compound; symmetry; system; method; formation energy of a close antisite pair [eV]
CaY2CSb; P4/mmm, #123; Y_Ca + Ca_Y antisite pair, charge: 0; ML-r2SCAN; 0.53
Sr8Ca2Mg; C2/m, #12; Mg_Ca + Ca_Mg antisite pair, charge: 0; ML-r2SCAN; -0.02
TmV; Pm-3m, #221; V–Tm antisite pair, charge: 0; ML-r2SCAN; 1.73
Zr3Ru; Cmcm; Ru and Zr on each other's sites, charge: 0; ML-r2SCAN; 1.98
SrZr2Zn2O8; C2/m, #12; Zr_Zn + Zn_Zr antisite pair, charge: 0; ML-r2SCAN; 1.31
CoInAl2; Cmcm, #63; Al_Co + Co_Al antisite pair, charge: 0; ML-r2SCAN; 1.72
Ca2MgCdBi4; I-4m2, #119; Mg_Cd + Cd_Mg antisite pair, charge: 0; ML-r2SCAN+rVV10; 0.09
Ag2Mo7As3O26; C2, #5; Mo_As + As_Mo antisite pair, charge: 0; ML-r2SCAN+U; 1.63
MgFe3C; Pm-3m, #221; Mg_Fe + Fe_Mg antisite pair, charge: 0; ML-r2SCAN; 1.36
WMo3; Fm-3m, #225; Mo_W + W_Mo antisite pair, charge: 0; ML-r2SCAN; -0.03
H3Ge2; Cmcm; Ge and H on each other's sites, charge: 0; ML-r2SCAN; 1.52
barium pentafluoroaluminate (BaAlF5); Pbcm, #57; Ba_Al + Al_Ba antisite pair, charge: 0; ML-r2SCAN; 5.35
Zr4Ga5CuIr2; C2/m, #12; Ga_Cu + Cu_Ga antisite pair, charge: 0; ML-r2SCAN; 0.34
W5Sb3; I4/mcm, #140; Sb_W + W_Sb antisite pair, charge: 0; ML-r2SCAN; 2.09
HfAsSi; P-62m, #189; Hf_As + As_Hf antisite pair, charge: 0; ML-r2SCAN; 3.82
CaNb4O11; P6322; Ca and Nb on each other's sites, charge: 0; ML-r2SCAN; 2.70
arsenopyrite-type rhodium diantimonide; -; Sb_Rh + Rh_Sb antisite pair, charge: 0; ML-r2SCAN; 4.38
CdNa2F8; I422, #97; Na_Cd + Cd_Na antisite pair, charge: 0; ML-r2SCAN; 0.68
MgAl3SiN5; P21, #4; Al_Si + Si_Al antisite pair, charge: 0; ML-r2SCAN; 0.38
Au5Sn; P-1, #2; Au_Sn + Sn_Au antisite pair, charge: 0; ML-r2SCAN; 0.06
GaAl7Sb8; P3m1, #156; Sb_Ga + Ga_Sb antisite pair, charge: 0; ML-r2SCAN; 2.24
Sc4PtGa2Mo; R-3m, #166; Mo_Pt + Pt_Mo antisite pair, charge: 0; ML-r2SCAN; 0.38
gamma′-Co3Al; -; Al_Co + Co_Al antisite pair, charge: 0; ML-r2SCAN; 0.32
La4MgIr; F-43m; La and Mg on each other's sites, charge: 0; ML-r2SCAN; 0.80